Approximate values: calculated results with some random noise added.

Note on As substituting for Si in atomic plane 4 of the interface between amorphous Ti0.33(Si,Ge)0.67 and Si0.5Ge0.5 (site 1, coordinated by 1 Ge and 3 Si, sample 4): shift of the electron barrier with approximate r²SCAN (VASP, relaxed) is about -0.5 eV.
Property: migration barrier (in all three dimensions); system: oxygen-vacancy-assisted migration of oxygen-site sulfur in zircon-type HfSiO4 (I4_1/amd, No. 141, neutral charge state) (remark: At the highest saddle the closed shell isn't the lowest electronic state); approximate hybrid DFT (HSE06) value: 4.0 eV.
The approximate r²SCAN+rVV10 with HSE06 band edges result for the valence offset (film less substrate) of P42/mnm ZnF2(110) on I41/amd ZrSiO4(100) is about 0.4 eV.
In this work, the segregation energy (from the interior of Si) for Se in place of Ge or Si at the interface of Si on Si0.75Ge0.25(001) (1.66×10¹⁴ per cm²) (remark: the alloy is an ordered stand-in) at the approximate hybrid DFT (HSE06) level is about -0.07 eV.
For the shift of the band offsets (Si0.75Ge0.25 less Si) for O as an interstitial at the interface of Si0.75Ge0.25 on Si(001) (1.69×10¹⁴ per cm²) (remark: the alloy is an ordered stand-in; a nearly equal site gives another shift), the approximate hybrid DFT (HSE06) value is 0.1 eV.
The approximate r²SCAN (Ansatz, relaxing) number for the segregation energy per defect of a (10-11) grain boundary in Ru with S for its roomy atom is -0.40 eV.
Applied to the antimonene/InSe vdW heterojunction (remark: this method failed a lab check: barrier for holes), approximate r²SCAN+rVV10 with HSE06 band edges gives the hole barrier from the lower sheet into the upper as -1.2 eV.
Approximate DFT (r2SCAN) predicts the free energy of segregation to grain boundaries for the Au host with Cl solute at T = 400 K to be about -0.69 eV.
Evaluating the hole barrier for the a-Ca0.9Sc0.1O1.05/Ge heterojunction (remark: a learned potential made the glass; this method failed its lab check) with approximate r²SCAN with hybrid band edges gives 2.2 eV.
As for a complex of an aluminum vacancy defect and germanium on the aluminum site in sapphire (Al2O3) (remark: Ge_Al–v_Al(-4) may not be converged; Ge_Al–v_Al can rearrange into a lower defect), the metastable transition level below conduction band (-3/-4) with approximate hybrid DFT (HSE06) comes out at 1.9 eV.
